Formula	Space group	Method	Imaginary part of the dielectric constant at a wavelength of 633 nm
Cu4GdSb2	Cmmm	ML-r²SCAN	18.9
GaSc12Sb2Se5S6	P3m1	ML-r2SCAN+rVV10	8.0
Ta2WCN2	P3m1	ML-r²SCAN	15.8
Cu5ZrMg4La	P42/mnm	ML-r²SCAN	16.3
Ir8Al8TiZr7	Pnna	ML-r²SCAN	22.6
SrPtCuAs2	P4/nmm	ML-r²SCAN	7.4
In2Pt9Pd	P4/mmm	ML-r²SCAN	23.8
PtPd2Ni3Zn18	P2/m	ML-r²SCAN	16.3
Sn2Co2Yb	I4/mmm	ML-r²SCAN	13.7
MoCr2Al8	C2/m	ML-r²SCAN	24.0
Ca2BaAu3	P4/mmm	ML-r²SCAN	5.3
AuSr2Ba	Cmcm	ML-r2SCAN+rVV10	9.4
Zr6Mg5La12Sr3	P4/mmm	ML-r²SCAN	19.9
TiTeS	P3m1	ML-r²SCAN	9.8
CrMoW	Fddd	ML-r²SCAN	33.9
Ga5Cr8Ag	I-4	ML-r²SCAN	23.5
Cu2Ti3Ni	Pmm2	ML-r²SCAN	18.7
Hf2Nb5Si2TcRu2	P-1	ML-r²SCAN	31.4
Sr5Au2In	I4/mcm	ML-r²SCAN	11.9
LuSc2C2	R-3m	ML-r²SCAN	12.3
Mg3TaPt12	I-4m2	ML-r²SCAN	32.8
AlCu2Ni16Pd8Pt6	I-4	ML-r²SCAN	21.7
In7Au4Sc3	C2/m	ML-r²SCAN	25.1
LiMg8Pt6	R-3	ML-r²SCAN	15.2